These calculated values have been blurred a little, so none is exact

Compound  Space group  Case  Method  Remark  Result
bixbyite In2O3  Ia-3  C substituting for O paired with Mo substituting for In at nearest-neighbour distance  approximate HSE06  a level of C_O–Mo_In may be missing  defect-pair binding energy for C_O(+2) + Mo_In(+1) + 2 e⁻ → C_O–Mo_In(+1) 1.84 eV
monoclinic HfO2  P21/c  Ba_Hf-Ba_Hf complex  approximate HSE06  Ba_Hf–Ba_Hf(-2) has rearranged away from the named sites; the host may rearrange around Ba_Hf(0)  binding energy associated with Ba_Hf(-2) + Ba_Hf(0) → Ba_Hf–Ba_Hf(-2) 1.62 eV
bulk 2H-MoS2  -  Ti-on-Mo substitution adjacent to a single P atom replacing S  approximate HSE06  P_S–Ti_Mo(-3) may not be converged  CBM-referenced depth of ε(-2/-3) 0.24 eV
β-Ga2O3  -  Sn substituting for Ga paired with substitutional Zn on the Ga sublattice  approximate HSE06  -  location of ε(+1/0) above the valence band edge 0.18 eV
LaAlO3  -  mobile interstitial P carrying total charge -1, rhombohedral  approximate HSE06  r2SCAN's barrier changed by -0.32 eV from the smaller supercell to the larger, so it may not be converged in the cell's size  activation energy for migration (in all three dimensions) 1.03 eV
wurtzite AlN  -  Si_Al-Zr_Al complex  approximate HSE06  -  thermodynamic +2/+1 level above the valence band 3.84 eV
α-Al2O3  -  Li atom occupying an Al site  approximate HSE06  -  -1/-2 charge-state transition energy above the VBM 1.3 eV
4H-SiC  -  Ge on Si's site next to a vacancy of C  approximate HSE06  -  E(0/-1) − E_VBM 3.21 eV
GaP  F-43m  Sb on interstitial sites carrying total charge +1, zinc-blende  approximate r2SCAN  -  migration enthalpy (in all three dimensions) 0.86 eV
β-Si3N4  -  B on Si's site next to a vacancy of N  approximate HSE06  -  binding energy (positive if they attract) (Fermi level at mid-gap) 2.89 eV
cuprite Cu2O  -  B_i(-1)  approximate r2SCAN  The program warned of excitonic_instability at the lowest form or on the highest hop, so an electronic state may not be the lowest; The lowest form's or the saddle's largest moves, in the smaller cell and then in HSE06, add up to over 0.8 Å, so HSE06's value is less sure  activation energy for migration (in all three dimensions) 1.51 eV
zinc-blende GaSb  -  1NN complex of the Si-on-Sb substitution with Be occupying one Ga site  approximate HSE06  -  energy lowering upon pairing, Be_Ga(-1) + Si_Sb(-1) → Be_Ga–Si_Sb(-2) -0.05 eV